Machine-learning estimates for known or invented materials (not calculations).

Formula; Symmetry; Functional; mh* [m₀]
NaScTi2O6; R-3, rhombohedral; ML-r2SCAN; 2.92